Estimated by a model fitted to DFT

When C at an O site beside Be at a Mg site in rock-salt MgO is calculated with surrogate HSE06, the complex binding energy, Be_Mg(0) + C_O(-2) → Be_Mg–C_O(-2) is 1.14 eV. When In replacing a Ge atom paired with a Zn atom occupying a Ge site in α-Ge is calculated with estimated HSE06, the binding energy at E_F = mid-gap is -0.64 eV. When Ga on Zr's site next to a vacancy of Zr in monoclinic ZrO2 is calculated with ML-HSE06, the defect-pair binding energy for Ga_Zr(-1) + v_Zr(-2) → Ga_Zr–v_Zr(-3) is 0.52 eV. We ran surrogate HSE06 on a nearest-neighbor pair of a Cu_i interstitial and C replacing a S atom in 2H-MoS2 (P63/mmc) and found that its binding energy (positive if they attract) (between neutral defects) is 1.83 eV. We ran ML-HSE06 on Au on C's site next to S on C's site in diamond and found that its binding energy when E_F lies at the conduction band's bottom is 3.87 eV. We ran surrogate HSE06 on Fe on Al's site next to a vacancy of N in wurtzite AlN and found that its binding energy (positive if they attract) (Fe_Al(0) + v_N(+2) → Fe_Al–v_N(+2)) is 0.76 eV. When one Zn atom in place of a host Al atom and In substituting for Al side by side in alpha-Al2O3 (R-3c) is calculated with surrogate HSE06, the Fermi-level-dependent binding energy at the valence band's top is -0.1 eV. We ran estimated HSE06 on the nearest-neighbour configuration of substitutional C on the S site and Al at a site normally held by W in bulk 2H-WS2 and found that its binding energy (positive if they attract) (between neutral defects) is 0.35 eV. We ran ML-HSE06 on the nearest-neighbour configuration of substitutional S on the C site and substitutional As on the Si site in 4H-SiC and found that its binding energy (positive if they attract) (As_Si(+1) + S_C(+2) → As_Si–S_C(+3)) is -1.49 eV. We ran ML-predicted HSE06 on a single S atom replacing O next to a single Be atom replacing Hf in m-HfO2 and found that its defect-pair binding energy for Be_Hf(-2) + S_O(+4) → Be_Hf–S_O(+2) is 5.31 eV. When P on O's site next to Zr on Si's site in α-quartz SiO2 is calculated with ML-predicted HSE06, the binding energy (positive if they attract) (P_O(-1) + Zr_Si(0) → P_O–Zr_Si(-1)) is 0.48 eV. We ran ML-estimated HSE06 on cadmium replacing a gallium atom paired with substitutional hafnium on the gallium sublattice in wurtzite GaN and found that its reaction energy gain for Cd_Ga(0) + Hf_Ga(+1) → Cd_Ga–Hf_Ga(+1) is 0.17 eV. We ran surrogate HSE06 on Ge substituting for In beside a Be atom occupying an In site in zinc-blende InP (F-43m) and found that its binding energy (positive if they attract) (between neutral defects) is 1.58 eV. When a complex of a C_O substitution and a Si atom occupying a Zn site in B4 ZnO is calculated with estimated HSE06, the binding energy in the neutral charge state is 2.23 eV. We ran ML-estimated HSE06 on one Na atom in an interstitial position as a nearest neighbour of Se on the Si sublattice in Si-I and found that its binding energy for all-neutral constituents is 0.57 eV. We ran estimated HSE06 on the 1NN complex of the Al-on-In substitution with an interstitial Li atom in CuAu-I ordered InGaAs2 (an ordered alloy) and found that its binding energy of the +1 complex is -0.11 eV. When the B_Ga-V_Zn complex in InGaZnO4 (P2/m) (an ordered alloy) is calculated with ML-estimated HSE06, the binding energy (positive if they attract) (B_Ga(0) + v_Zn(-2) → B_Ga–v_Zn(-2)) is 0.25 eV. We ran estimated HSE06 on Na on W's site next to P on Se's site in bulk 2H-WSe2 and found that its binding energy (positive if they attract) (Na_W(0) + P_Se(0) → Na_W–P_Se(0)) is 1.06 eV. We ran ML-predicted HSE06 on Lu on the Y site next to Zr in place of one Y atom in bixbyite Y2O3 and found that its E_B (neutral) is 0.1 eV. We ran estimated HSE06 on a B_Ge substitution beside As substituting for Ge in zinc-blende SiGe (F-43m) (an ordered alloy) and found that its binding energy associated with As_Ge(+1) + B_Ge(-1) → As_Ge–B_Ge(0) is 0.24 eV. We ran ML-predicted HSE06 on an extra N atom between lattice sites and the P_O substitutional defect on neighbouring sites in β-Ga2O3 and found that its binding energy (attraction positive) for P_O(+3) + N_i(+2) → P_O–N_i(+5) is 0.94 eV. When a nearest-neighbor pair of substitutional Y on the Ga sublattice and an In_Ga substitution in zinc-blende GaP (F-43m) is calculated with estimated HSE06, the binding energy of the 0 complex is -0.02 eV. We ran ML-predicted HSE06 on Ti on Sn's site next to a vacancy of O in α-SnO (P4/nmm) and found that its binding energy for all-neutral constituents is -0.07 eV. We ran surrogate HSE06 on As on the Ga site paired with substitutional Sn on the Ga sublattice in zinc-blende GaAs (F-43m) and found that its neutral binding energy is 0.11 eV.